Learned estimates of DFT results for known or invented materials.

ML-HSEsol run on In2O (Pn-3m, No. 224) finished: estimated energy band gap = 0.00 eV
ML-HSE06 run on amorphous Si16.5Al15.8Sc4.4O63.3 (remark: a learned potential made the glass) finished: estimated Eg including tail states = 5.61 eV
ML-r2SCAN run on Pb5HfO8 (Ama2), O and Hf on each other's sites, charge: 0 finished: energy cost of swapping two nearby atoms = 7.62 eV
ML-r²SCAN+rVV10 run on Mg2BN2F (P-6m2, No. 187), (21-30) surface plane finished: surface energy γ = 1.15 J/m^2